Estimates, from a fitted model

# ML-estimated highest phonon frequency [cm⁻¹]; ML-estimated formation enthalpy per atom [eV per atom]; ML-estimated room-temperature thermal conductivity [W/m·K]
Na2ZnW2O8, 940, -2.2, 1.6
Sm2NiO4, 670, -3.0, 3.0
Mn6Na2O13, 740, -1.9, 4.2
V3Zn0.95Cu0.05O8, 990, -2.3, 2.5
NdZnSe2, 220, -1.6, 1.1
Zn0.53Cd0.47Te (space group F-43m), 180, -0.53, 3.1
PdNiSr3O6, 600, -2.2, 1.9
Ga1.6Sb0.4Te0.3, 210, -0.17, 12